Predictions of a model fitted to DFT for known or invented materials (not calculations):

According to ML-r2SCAN, BaZn2Au2Sn2 (space group R-3m, no. 166) has an average elastic wave velocity vm of 1.54 km/s.